Estimates for ideal, clean interfaces

{"compound": "I4/mmm TiGa3(101) on Cmcm ZrSi(010)", "method": "ML-r2SCAN+rVV10", "ideal work of separation [J/m^2]": 2.6}
{"compound": "film of Ti(0001) [P63/mmc] on Sc3InN(110) [Pm-3m]", "method": "ML-r2SCAN+rVV10", "ideal work of separation [J/m^2]": 2.5}
{"compound": "film of Zr9S2(101) [I41/amd] on Cu3Sn(100) [Pmmn]", "method": "ML-r2SCAN+rVV10", "ideal work of separation [J/m^2]": 3}
{"compound": "P63/mmc Zn(0001) on P21/c Ag2SiS3(10-1)", "method": "ML-r2SCAN+rVV10", "remark": "this method failed a lab check: work of separation", "ideal work of separation [J/m^2]": 0.5}
{"compound": "I4/mcm Ta2Ni(101) on P-6m2 WC(11-20)", "method": "ML-r2SCAN+rVV10", "ideal work of separation [J/m^2]": 5.3}
{"compound": "Fm-3m K2Pt(111) on R-3m Al4C3(0001)", "method": "ML-r2SCAN+rVV10", "ideal work of separation [J/m^2]": 0.5}
{"compound": "film of Zr2Ni(110) [I4/mcm] on Ti(10-10) [P63/mmc]", "method": "ML-r2SCAN+rVV10", "ideal work of separation [J/m^2]": 4}
{"compound": "film of LaCu2(10-11) [P6/mmm] on Cr3C2(001) [Pnma]", "method": "ML-r2SCAN+rVV10", "ideal work of separation [J/m^2]": 3.1}